ML-r²SCAN predicts that the (100) surface of Y2CuSe (Cmcm) has a work function of 3.17 eV.

ML-r²SCAN gives a-Al$_{0.6}$Hf$_{0.4}$O$_{1.7}$ (remark: a learned potential made the glass) an ε(0) of 12.9.

ML-r2SCAN+rVV10 gives H$_4$Mn$_6$S$_4$ (P$\bar{1}$) an effective hole mass of 2.46 m_0.

ML-r²SCAN gives an IrO$_3$Ti(11$\bar{2}$0) slab (R3c) a N adsorption energy (r2SCAN) of -0.10 eV.

ML-r²SCAN gives Ga$_4$PSb$_3$ (P$\bar{4}$3m) a high-frequency dielectric constant of 14.4.

ML-r2SCAN+rVV10 with HSE06 band edges predicts that a Re (0001) [P6$_3$/mmc] contact to Lu$_2$Ti$_2$O$_7$ (110) [Fd$\bar{3}$m] (remark: this method failed a lab check) has an electron barrier height of 0.68 eV.

ML-r²SCAN gives IrMo$_2$NOs (P$\bar{6}$m2) a modulus of rigidity (G) of 200 GPa.

ML-r2SCAN+rVV10 gives Li2Ag3Ge6Br17 (Cc) an effective hole mass of 2.16 m_0.

ML-r²SCAN gives a-Ti$_{0.38}$Zr$_{0.36}$W$_{0.26}$O$_{2.26}$ (remark: a learned potential made the glass) an ε(0) of 20.1.

ML-r²SCAN predicts that $\mathrm{V_{N}}^{0}$ in GaN$_4$Sc$_3$ (R3m) (in the nitrogen-rich limit) has a ΔE$_f$ of 2.32 eV.

ML-r²SCAN predicts that MgNbFe2SbP (P4/mmm) has an ω$_p$ of 2.12 eV.

ML-r²SCAN predicts that PdIn on Ge (110) has an interfacial energy γ of 0.71 J m⁻².

ML-DD-RSH-CAM gives $\mathrm{S_{Se}}$ in Se (P3$_1$21) (remark: further charges may be stable) an ε(0/-1) − E$_v$ of 1.44 eV.

ML-r²SCAN gives F$_5$PbSc (P2$_1$2$_1$2$_1$) an E$_{form}$ of -3.53 eV/atom.

ML-HSE gives an As$_2$RaTh(10$\bar{1}$7) slab (R$\bar{3}$m) (from the bulk band edges) a valence band maximum below the vacuum level of 3.36 eV.

ML-r²SCAN predicts that a Ga$_2$InTi(211) slab (I4$_1$/a) has an E$_{surf}$ of 1.12 J m⁻².

ML-DD-RSH-CAM gives $\mathrm{V_{O}}$ in K$_2$O (Fm$\bar{3}$m) (remark: further charges may be stable) an ε(+1/0) − E$_v$ of 4.09 eV.

ML-r2SCAN with HSE06 band edges predicts that Cu vacancy in CuSn2InSe4 (I-42m) (remark: further charges may be stable) has an ε(0/-1) − E$_v$ of 0.00 eV.

ML-r2SCAN+rVV10 predicts that a-Zr$_{0.43}$Ti$_{0.3}$Ge$_{0.22}$Ta$_{0.05}$O$_{2.02}$ (remark: a learned potential made the glass) has an energy of formation from the elements of -3.09 eV/atom.

ML-r2SCAN+U gives As$_4$Ca$_2$O$_{16}$VY (C2/m) an effective hole mass of 5.8 m_0.

ML-r2SCAN+U gives CoF$_2$ (C2/m) an effective mass of electrons of 12.9 m_0.

ML-HSE06 + spin-orbit coupling predicts that In$_{0.75}$Ga$_{0.25}$As$_{0.4375}$P$_{0.5625}$/InP, pseudomorphic on GaAs(001) (remark: this method failed a lab check) has a conduction band offset E$_c$(InP) − E$_c$(In$_{0.75}$Ga$_{0.25}$As$_{0.4375}$P$_{0.5625}$) of 0.11 eV.

ML-r2SCAN+rVV10 with HSE06 band edges gives the Ru (0001)/LiYF$_4$ (101) (scheelite type) interface an electron barrier height of 4.27 eV.

ML-r2SCAN+rVV10 predicts that a film of MgAl$_2$O$_4$ (100) [Fd$\bar{3}$m] on BaZrO$_3$ (110) [Pm$\bar{3}$m] (remark: this method failed a lab check) has an ideal work of separation (W$_{sep}$) of 3.32 J m⁻².